{"compound": "Sr3TeO6", "space_group": "R-3", "method": "ML-r²SCAN+rVV10", "mean electron effective mass [m_e]": 0.51}
{"compound": "beryllium palladium tungsten oxide BePdW₂O₈", "space_group": "P4₂/m, no. 84", "method": "ML-r²SCAN", "mean electron effective mass [m_e]": 6.7}